At the ML-r2SCAN level, Eu3O2N (Cmmm) shows a permittivity at 633 nm (ε1) of 3.